Estimates for ideal, clean interfaces

compound  theory  remark  W_sep [J/m²]
Cmcm ZrTe5(010) on P6/mmm BaAg5(10-10)  ML-estimated r²SCAN+rVV10  -  1.15
Pnnm Zr2Se (110)/Fd-3m MgCu2 (110) stack  ML-estimated r²SCAN+rVV10  -  2.84
Fm-3m Pd (111)/Fm-3m LaMg3 (100) stack  ML-estimated r²SCAN+rVV10  -  3.7
P6/mmm YB2 (10-11)/Fm-3m KBr (100) stack  ML-estimated r²SCAN+rVV10  this method failed a lab check: work of separation  0.45
I4/mmm In (001)/Fm-3m MnSe (100) stack  ML-estimated r²SCAN+rVV10  this method failed a lab check: work of separation  0.66
Pm-3m SrTl (111)/P-3m1 Ba5Ta4O15 (0001) stack  ML-estimated r²SCAN+rVV10  this method failed a lab check: work of separation  1.53
P-3m1 Ag2F (01-11)/Cm B4C (010) stack  ML-estimated r²SCAN+rVV10  this method failed a lab check: work of separation  3.23
F-43m NiMnSb (110)/Pnma PtSi (100) stack  ML-estimated r²SCAN+rVV10  -  2.38
C2/m AlNbO4(20-1) on Pbca ZnAs(010)  ML-estimated r²SCAN+rVV10  -  0.44
Fm-3m Co2FeAl(110) on Pnma CaSnO3(001)  ML-estimated r²SCAN+rVV10  this method failed a lab check: work of separation  2.19
I4/mmm K2MgH4 (001)/Fm-3m Rb2S (111) stack  ML-estimated r²SCAN+rVV10  -  0.19
P63/mmc Sc2O2S (0001)/R-3 CaSnF6 (01-12) stack  ML-estimated r²SCAN+rVV10  -  0.62
Ibam V6Si5 (010)/P4/mmm NbIr (110) stack  ML-estimated r²SCAN+rVV10  -  4.79
I4/mmm TiGa3 (101)/Pnma Ca2SiO4 (100) stack  ML-estimated r²SCAN+rVV10  this method failed a lab check: work of separation  0.83
Pmmn CuTe (001)/P6/mmm YB2 (11-20) stack  ML-estimated r²SCAN+rVV10  -  1.15
Fm-3m KH(100) on Fddd BaAu2P4(001)  ML-estimated r²SCAN+rVV10  -  0.69
P63/mmc Ti(10-11) on Cmcm LaRh(010)  ML-estimated r²SCAN+rVV10  -  2.81
R-3m Bi2Se3 (0001)/Fm-3m BaTe (100) stack  ML-estimated r²SCAN+rVV10  -  0.34
Fd-3m SrPd2 (100)/I4/mmm SrO2 (001) stack  ML-estimated r²SCAN+rVV10  this method failed a lab check: work of separation  1.41
P4/nmm CuMnAs (001)/P21/c NdSe2 (100) stack  ML-estimated r²SCAN+rVV10  this method failed a lab check: work of separation  1.5
Cmce P (010)/I-4 BAsO4 (100) stack  ML-estimated r²SCAN+rVV10  -  0.25
P4/mmm TiAl(001) on P6222 NbGe2(10-11)  ML-estimated r²SCAN+rVV10  -  3.96
P42/mnm Bi2MgO6 (100)/P-31m Li2ZrF6 (10-10) stack  ML-estimated r²SCAN+rVV10  -  0.58
Pnma TiSi (110)/P-4m2 CdZnTe2 (100) [zincblende (110)] stack  ML-estimated r²SCAN+rVV10  this method failed a lab check: work of separation  0.91
Fm-3m SrCl2 (111)/P4/nmm SrHCl (001) stack  ML-estimated r²SCAN+rVV10  -  0.28
I4/mmm VNi3(112) on Fdd2 PtF4(100)  ML-estimated r²SCAN+rVV10  this method failed a lab check: work of separation  2.92
Fd-3m HfMo2 (111)/Fm-3m Na2S (111) stack  ML-estimated r²SCAN+rVV10  this method failed a lab check: work of separation  1.21
Pm-3m TmIn3 (111)/P42/nmc Nb4O5 (201) stack  ML-estimated r²SCAN+rVV10  -  1.94
P-421c Pd4S (001)/R-3m NaLuS2 (0001) stack  ML-estimated r²SCAN+rVV10  this method failed a lab check: work of separation  0.98
Pm-3m ErMg(100) on I4/mmm NbGa3(112)  ML-estimated r²SCAN+rVV10  -  2.9
Pm-3m NbRh3 (110)/Fm-3m Ir (111) stack  ML-estimated r²SCAN+rVV10  -  4.88
Fm-3m ErAs (100)/Fm-3m Cu (110) stack  ML-estimated r²SCAN+rVV10  -  1.95